* monoclinic TiFeP₂ (space group P2₁/m): ML-r2SCAN largest spin moment within a sphere 1.4 μB
* tetragonal Zr₆Si₂Mo₂WC₆ (space group I4mm): ML-r2SCAN largest spin moment within a sphere 0.3 μB
* hexagonal Ta₃VTe₆ (space group P6₃22): ML-r2SCAN largest spin moment within a sphere 2.2 μB
* Zn3Co2Ga (space group P4/mmm): ML-r2SCAN largest spin moment within a sphere 1.4 μB
* monoclinic Mo₂FeSi₂ (space group C2/m): ML-r2SCAN largest spin moment within a sphere 1.3 μB
* monoclinic RbMnCl₃ (space group C2/m): ML-r2SCAN+U+rVV10 largest spin moment within a sphere 4.4 μB
* orthorhombic Cu₂Si₂Te₂As₂O₁₅ (space group Aem2): ML-r2SCAN+U largest spin moment within a sphere 0.7 μB
* Sc3Fe5P4 (space group Pm): ML-r2SCAN largest spin moment within a sphere 2.5 μB
* ZrTaNb2Zn2Cu2Au (space group Amm2): ML-r2SCAN largest spin moment within a sphere 0.4 μB
* CoAs (space group Pca21): ML-r2SCAN largest spin moment within a sphere 0.5 μB
* hexagonal SrMn₃As₃ (space group P6₃/m): ML-r2SCAN largest spin moment within a sphere 3.6 μB
* triclinic C₁₀H₈N₂O₈S₂Ni₂ (space group P1̄): ML-r2SCAN+rVV10 largest spin moment within a sphere 1.6 μB
* orthorhombic Ti₃CoC (space group Cmcm): ML-r2SCAN largest spin moment within a sphere 0.9 μB
* monoclinic Tl₂AcNp₃O₁₂ (space group C2/m): ML-r2SCAN+U largest spin moment within a sphere 1.1 μB
* CaNi5Ga2 (space group Immm): ML-r2SCAN largest spin moment within a sphere 0.3 μB
* melilite-type SrGdAl₃O₇ (space group Cmm2): ML-r2SCAN largest spin moment within a sphere 6.9 μB